Learned estimates of DFT results (not simulated directly).

Fm-3m KCl (100)/Fm-3m SrO (100) heterostructure
functional: ML-r²SCAN+rVV10 with HSE06 band edges
valence-band edge of KCl above that of SrO: -2.30 eV